{"compound": "orthorhombic Mg₅TiZn₆", "space_group": "Cmmm", "method": "ML-DFT-r2SCAN", "incompressibility [GPa]": 65}
{"compound": "orthorhombic MgRh₂O₄", "space_group": "Cmcm", "method": "ML-DFT-PBEsol", "incompressibility [GPa]": 212}
{"compound": "LaIn2N3", "space_group": "Cmc21", "method": "ML-DFT-r2SCAN", "incompressibility [GPa]": 118}
{"compound": "hexagonal La₁₆Co₁₃", "space_group": "P6̄2m", "method": "ML-DFT-r2SCAN", "incompressibility [GPa]": 43.7}
{"compound": "Sc6IrZr5", "space_group": "Immm", "method": "ML-DFT-r2SCAN", "incompressibility [GPa]": 80}
{"compound": "orthorhombic ordered K₆.₅Rb₁.₅Cd₃Te₄Mo₃Pb₃", "space_group": "Cmc2₁", "method": "ML-DFT-r2SCAN", "incompressibility [GPa]": 19.5}
{"compound": "tetragonal Si₂₉Te", "space_group": "I4̄", "method": "ML-DFT-r2SCAN", "incompressibility [GPa]": 89}
{"compound": "tetragonal SrGeP₂", "space_group": "P4₁2₁2", "method": "ML-DFT-r2SCAN", "incompressibility [GPa]": 49.9}
{"compound": "orthorhombic KNaMnH₉", "space_group": "Pnma", "method": "ML-DFT-r2SCAN", "incompressibility [GPa]": 21.6}
{"compound": "orthorhombic MgPd₂Ga₅", "space_group": "Immm", "method": "ML-DFT-r2SCAN", "incompressibility [GPa]": 87}
{"compound": "Yb4ScTa9C13", "space_group": "C2/m", "method": "ML-DFT-PBEsol", "incompressibility [GPa]": 225}
{"compound": "triclinic K₂Sr₄Cd₂Sb₄S₉", "space_group": "P1̄", "method": "ML-r2SCAN+rVV10", "incompressibility [GPa]": 32.2}
{"compound": "triclinic FeZn₁₅Sn₁₆Sb₁₆As₁₆", "space_group": "P1", "method": "ML-r2SCAN+rVV10", "incompressibility [GPa]": 57}
{"compound": "monoclinic Y₉Sc₃CoC₂", "space_group": "C2/m", "method": "ML-DFT-r2SCAN", "incompressibility [GPa]": 53}
{"compound": "BaPr2CdS5", "space_group": "I4/mcm", "method": "ML-DFT-r2SCAN", "incompressibility [GPa]": 61}
{"compound": "MgZn3Si4P8", "space_group": "C2/m", "method": "ML-r2SCAN+rVV10", "incompressibility [GPa]": 89}